GeSe (Pm-3m) by ML-r2SCAN+rVV10 → elastic constant (C11) 136 GPa
Y5Sb4Te (I4/m) by ML-r2SCAN+rVV10 → elastic constant (C11) 148 GPa
Sc2InAg2B6Rh (P4/mmm) by ML-r2SCAN meta-GGA → elastic constant (C11) 333 GPa
LiSrSi4 (I-4m2) by ML-r2SCAN meta-GGA → elastic constant (C11) 116 GPa
La2Ni2Bi (Cmmm) by ML-r2SCAN meta-GGA → elastic constant (C11) 93 GPa
Ag2Cu9AuO6 (P-3m1) by ML-r2SCAN+U → elastic constant (C11) 123 GPa
Zr2Ta2Ga3Pd (P4/mmm) by ML-r2SCAN meta-GGA → elastic constant (C11) 226 GPa
Ca3Y10Mg5Au2 (P2/c) by ML-r2SCAN meta-GGA → elastic constant (C11) 72 GPa
CuBeO2 (P4_2/mmc) by ML-r2SCAN+U → elastic constant (C11) 393 GPa
Mn3In12Cu6Pt (R-3m) by ML-r2SCAN meta-GGA → elastic constant (C11) 122 GPa
Ba2LaZrO6 (C2/m) by ML-r2SCAN meta-GGA → elastic constant (C11) 175 GPa
MgSc4In5 (P4/mmm) by ML-r2SCAN meta-GGA → elastic constant (C11) 95 GPa
ReSi2Mo2Pt13 (P-1) by ML-r2SCAN meta-GGA → elastic constant (C11) 389 GPa
Rh2CrGe (Fm-3m) by ML-r2SCAN meta-GGA → elastic constant (C11) 251 GPa
Tc3WMo4 (C2/m) by ML-r2SCAN meta-GGA → elastic constant (C11) 478 GPa
Ir2RhGe (I4/mmm) by ML-r2SCAN meta-GGA → elastic constant (C11) 415 GPa
SrZnCoF6 (P312) by ML-r2SCAN+U and HSE06 → elastic constant (C11) 110 GPa
Ti3IrSn3 (C2/m) by ML-r2SCAN meta-GGA → elastic constant (C11) 181 GPa
Ca2Fe2(PO4)3F2 (P-1) by ML-r2SCAN+U → elastic constant (C11) 149 GPa
YGe2 (Imma) by ML-r2SCAN meta-GGA → elastic constant (C11) 125 GPa
Zn2Cu3Ge (P6_3/mmc) by ML-r2SCAN meta-GGA → elastic constant (C11) 194 GPa
Hf2CrPt9 (P4/mmm) by ML-r2SCAN meta-GGA → elastic constant (C11) 344 GPa
La3O2Cl5 (Pnma) by ML-r2SCAN meta-GGA → elastic constant (C11) 81 GPa
Y4GeSb2Se (P2/m) by ML-r2SCAN+rVV10 → elastic constant (C11) 127 GPa
Sm4Hf7Cu3Si2Ru2 (Amm2) by ML-r2SCAN meta-GGA → elastic constant (C11) 164 GPa
MnPt2SnO6 (R-3) by ML-r2SCAN+U → elastic constant (C11) 310 GPa
Mo3CoZn2Au2 (P3m1) by ML-r2SCAN meta-GGA → elastic constant (C11) 282 GPa
Hf3V3BeGe2 (P-62m) by ML-r2SCAN meta-GGA → elastic constant (C11) 249 GPa
Mg8Ga2Sn (Immm) by ML-r2SCAN meta-GGA → elastic constant (C11) 76 GPa
ZrTiMoCo (F-43m) by ML-r2SCAN meta-GGA → elastic constant (C11) 270 GPa
LaMgGaSn (Pmmm) by ML-r2SCAN meta-GGA → elastic constant (C11) 98 GPa
DyNi4Cd (F-43m) by ML-r2SCAN meta-GGA → elastic constant (C11) 223 GPa